# Machine-learning estimates for possibly hypothetical materials

With ML-r2SCAN, we obtain for the Ca-Fe-Pd-In compound CaFePd<sub>2</sub>In<sub>2</sub> in No. 164 a C<sub>44</sub> of 23.2 GPa. With ML-r2SCAN+U, we obtain for strontium chromium oxide (SrCrO<sub>4</sub>) in No. 14 a C<sub>44</sub> of 29.4 GPa. With ML-r2SCAN, we obtain for the Cu-Zn-Mg compound Cu<sub>4</sub>ZnMg in No. 216 a C<sub>44</sub> of 47.5 GPa. With ML-r2SCAN, we obtain for Na<sub>3</sub>WO<sub>4</sub>Cl in No. 129 a C<sub>44</sub> of 21.7 GPa.